Machine-learning estimates, not calculations

| crystal | theory | remark | work of separation [J/m²] |
|---|---|---|---|
| cubic CoSi(110)/cubic Ir(110) | estimated r²SCAN+rVV10 | - | 4.5 |
| α-V₂C(110)/cubic V₃Sn(100) | estimated r²SCAN+rVV10 | - | 4.8 |
| Pnma ZrGe(001) on I-42d CuInSe2(101) | estimated r²SCAN+rVV10 | this method failed a lab check: work of separation | 1.2 |
| interface between Zn(0001) and K-terminated KMgF₃(001) (cubic perovskite structure) | estimated r²SCAN+rVV10 | this method failed a lab check: a work of adhesion's change between two substrates | 0.2 |
| CsCl-type NdZn(100)/orthorhombic Zr₃AlN(021) | estimated r²SCAN+rVV10 | - | 2.8 |
| tetragonal Ti₃Ge(110)/fcc Pb(100) | estimated r²SCAN+rVV10 | - | 1.8 |
| cubic Ir(100)/orthorhombic Ca₂Ga₂O₅(110) | estimated r²SCAN+rVV10 | this method failed a lab check: work of separation | 1.5 |
| bcc Ta(110)/cubic CoGa(111) | estimated r²SCAN+rVV10 | - | 4.9 |
| cubic Mo₃Ge(111)/orthorhombic Y₄C₅(100) | estimated r²SCAN+rVV10 | - | 2.4 |
| trigonal ZrTe₂(0001)/B2 HoRh(110) | estimated r²SCAN+rVV10 | - | 1.5 |
| orthorhombic V₆Si₅(110)/rhombohedral RbNdSe₂(101̄4) | estimated r²SCAN+rVV10 | this method failed a lab check: work of separation | 1 |
| orthorhombic IrGe(001)/L12 ThRh₃(100) | estimated r²SCAN+rVV10 | - | 3.8 |
| F-43m AgI(111)B on Pnma ThSe2(001) | estimated r²SCAN+rVV10 | - | 0.6 |
| perovskite NdRhO₃(100)/perovskite YScO₃(100) | estimated r²SCAN+rVV10 | - | 3.3 |
| Fm-3m Au(100) on R-3m TlSbTe2(10-14) | estimated r²SCAN+rVV10 | this method failed a lab check: work of separation | 1.3 |
| interface between Mg(0001) and IrO₂(101) (rutile structure) | estimated r²SCAN+rVV10 | this method has passed no lab check, and failed one on pairs that react | 4 |
| P6422 TaSi2(10-10) on Pbam Pb3O4(100) | estimated r²SCAN+rVV10 | this method failed a lab check: work of separation | 3.1 |
| bcc K(110)/orthorhombic Cu₂GeTe₃(101) | estimated r²SCAN+rVV10 | - | 0.9 |
| orthorhombic ZrGe₂(010)/C15 YPt₂(110) | estimated r²SCAN+rVV10 | - | 3.2 |
| rock-salt KF(100)/corundum-type Mg₄Nb₂O₉(0001) | estimated r²SCAN+rVV10 | - | 0.9 |
| interface between Sb(0001) and Mo₂B(101) (CuAl2 structure) | estimated r²SCAN+rVV10 | this method has passed no lab check, and failed one on pairs that react | 2.3 |
| orthorhombic YGe(010)/trigonal SiO₂(101̄0) | estimated r²SCAN+rVV10 | this method failed a lab check: work of separation | 2.7 |
| hexagonal BaAgSb(112̄0)/ε-ZnO₂H₂(010) | estimated r²SCAN+rVV10 | - | 1.3 |
| cubic La(100)/cubic BaO(100) | estimated r²SCAN+rVV10 | this method failed a lab check: work of separation | 1.3 |
| Pcca BiGaO3(001) on Pm-3m TlCl(100) | estimated r²SCAN+rVV10 | - | 0.3 |
| Fm-3m Cu(111) on Pnma ScAlO3(110) | estimated r²SCAN+rVV10 | this method failed a lab check: work of separation | 1 |
| P4/nmm InBi(001) on P4/mmm K2PtCl4(001) | estimated r²SCAN+rVV10 | this method failed a lab check: work of separation | 0.3 |
| rock-salt TbTe(100)/tetragonal Zr₃GeO₈(001) | estimated r²SCAN+rVV10 | this method failed a lab check: work of separation | 1.3 |
| 1T'-MoTe₂(001)/β-Zr₂N₂S(0001) | estimated r²SCAN+rVV10 | this method failed a lab check: work of separation | 0.6 |
| tetragonal BaO₂(001)/tetragonal BaSe₃(001) | estimated r²SCAN+rVV10 | - | 0.3 |
| cubic Ge(100)/tetragonal SmSF(001) | estimated r²SCAN+rVV10 | - | 0.9 |
| bcc Mo(100)/rhombohedral Ni₃Se₂(112̄0) | estimated r²SCAN+rVV10 | - | 4.4 |